Neural-network predictions for real and hypothetical materials.

ML-r2SCAN run on Y-Ca-Sc compound Y₃CaSc₂ (P4/mmm) finished: hydrostatic bulk modulus = 37 GPa
ML-r2SCAN run on Co-Ir compound CoIr₂ (P3̄m1) finished: hydrostatic bulk modulus = 304 GPa
ML-r2SCAN+U run on cesium tungsten oxide Cs₆W₂O₉ (I4/m) finished: hydrostatic bulk modulus = 21 GPa
ML-r2SCAN+rVV10 run on Pd₅Na₉N₂O₈In (C222₁) finished: hydrostatic bulk modulus = 73 GPa